Crystal; Symmetry; Theory; Remark; Result
GaAs0.75P0.25/CdS0.4375Se0.5625 on InP(110); -; ML-HSE06 with spin–orbit coupling; this method failed a lab check; VBM of GaAs0.75P0.25 relative to CdS0.4375Se0.5625 0.99 eV
F-43m BP(110) on I-42d CuGaS2(110), fit 2; -; ML-r2SCAN+rVV10; this method failed a lab check; ideal work of separation 1.23 J/m²
AgCoS2; No. 91; ML-r2SCANh; -; predicted energy gap 1.13 eV
amorphous Y0.61Li0.39O0.982N0.085; -; ML-r2SCAN+rVV10; a learned potential made the glass; density 4.45 g/cm³